Neural-network predictions for real and hypothetical materials (not first-principles results):

We ran ML-r2SCAN+rVV10 with HSE06 band edges on an InGaP2 (001) [zincblende (100)]/LaSF (001) junction and found that its valence band discontinuity ΔEv (positive if higher in the film) is 1.98 eV.
When Zr0.61C0.31N0.08 glass (density 2.418 g/cm³) is calculated with ML-r2SCAN+rVV10 (remark: a learned potential made the glass), the elastic modulus is 158 GPa.
We ran ML-r2SCAN+rVV10 with HSE06 band edges on monolayer PdS2 on Cr(110) (remark: this method failed a lab check) and found that its φBn is 1.13 eV.
We ran ML-r²SCAN on a (101)-oriented surface of MgZrNi2Bi2 in I-42d (from the bulk band edges) and found that its ionization potential (IP) is 3.91 eV.
When a MoSe2 (0001)/ZnSnAs2 (110) junction, lattice match 2 is calculated with ML-r2SCAN+rVV10 with HSE06 band edges, the valence band discontinuity ΔEv (positive if higher in the film) is -0.23 eV.
When a Co2B (101)/Nb2B3 (010) junction is calculated with ML-r2SCAN+rVV10 (remark: this method failed a lab check), the work of separation W_sep is 5.10 J m-2.
When In0.15As0.14Sb0.29Se0.42 glass is calculated with ML-r2SCAN with HSE06's shift (remark: a learned potential made the glass; this method failed a lab check), the estimated Tauc-plot optical bandgap is 0.68 eV.
We ran ML-r²SCAN on a neutral Ba vacancy in ScBa in Cmcm (Ba-rich) and found that its defect formation enthalpy ΔHf is 1.24 eV.
We ran ML-r2SCAN+rVV10 on a ZnGa2O4 (100)/MgB7 (010) junction (remark: this method failed a lab check) and found that its work of separation W_sep is 3.37 J m-2.
We ran ML-DD-RSH-CAM on V on Hf's site in Hf3GeO8 in I-42m (remark: further charges may be stable) and found that its E(+/0) - E_VBM is 2.06 eV.
We ran ML-r2SCAN+rVV10 on a (01-15)-oriented surface of Hf2PNSe in R-3m and found that its surface energy σ is 0.98 J m-2.
We ran an ML model of a dielectric-dependent hybrid + SOC on the SrHfO3/AgNbO3 heterojunction, pseudomorphic on KTa0.5Sb0.5O3(001) (remark: this method failed a lab check) and found that its conduction band discontinuity ΔEc (positive if higher in the second layer) is -2.91 eV.
When Co3O2Cl2 in P2_1/c is calculated with ML-r²SCAN, the r2SCAN electronic dielectric constant is 4.54.
When SrLa6F in P-6m2 is calculated with ML-r²SCAN, the ρ(300 K) is 148 uOhm cm.
We ran ML-r2SCAN+rVV10 with HSE06 band edges on P63/mmc Hf(0001) on I4/mmm Pr2O2Te(103) (remark: this method failed a lab check; 4f levels left out) and found that its φBn is 0.38 eV.
When monolayer α-In2Se3 (octahedral In down) on Mg(10-10) is calculated with ML-r2SCAN+rVV10 with HSE06 band edges (remark: this method failed a lab check), the φBn is -0.40 eV.